Properties predicted by machine learning for materials that may not exist

TaNb12Fe4Pt8Rh2 (P2_1/c) was studied in ML-DFT (r2SCAN), where its estimated band gap equals 0.00 eV.
Ca3PdSi3 (Imm2) was studied in ML-DFT (r2SCAN), where its estimated band gap equals 0.00 eV.
Within ML-DFT (r2SCAN), TiCo6As4 (P-6m2) is found to have an estimated band gap of 0.00 eV.
Within ML-HSEsol, AgInSe2 (I-42d) is found to have a static permittivity of 10.2.